Cu5O4F (P21/m); ML-DFT-r2SCAN; optical dielectric constant (imaginary part, 633 nm): 5.3
NbRh6Ir2 (C2/m, No. 12); ML-DFT-r2SCAN; C33: 473 GPa
Y4MnFe5Rh5 (I4mm, No. 107); ML-DFT-r2SCAN; maximum local moment m_max: 3.84 μ_B
SrGeV2O8 (P-3m1, No. 164); ML-r2SCAN shifted to the HSE06 gap; ideal solar conversion efficiency of a 0.5 micron thick PV cell without phonon-assisted absorption: 0.0 %
SnPd2As (Cmcm, No. 63); ML-DFT-r2SCAN; imaginary part of the dielectric constant due to interband transitions at 1.5 eV: 25.8
CsMnInS3 (C2/c); ML-r2SCAN+rVV10; cohesive energy Ec including the spin-orbit interaction: 3.77 eV atom⁻¹
lithium orthoantimonate (Li3SbO4) (Pmn2_1, No. 31); ML-DFT-r2SCAN; C66: 33.6 GPa
HfMn6In6 (P6/mmm, No. 191); ML-DFT-r2SCAN; formation energy E_f calculated with spin–orbit coupling (SOC): -0.06 eV atom⁻¹
SrCa3Pd8 (P4_2mc, No. 105); ML-DFT-r2SCAN; imaginary part of the dielectric constant due to interband transitions at 0.5 eV: 42.2
BaCaMgSi2O7 (P2_1, No. 4); ML-DFT-r2SCAN; phonon free energy at 600 K: -29 meV per atom
Ba2Sb2O2Se3 (C2/m), (201) surface; ML-r2SCAN+rVV10; direction-averaged surface stress (tensile positive): 0.03 N/m
AgPt2S3 (P-3m1), at 300 K; ML-DFT-r2SCAN; κL: 2.27 W/m·K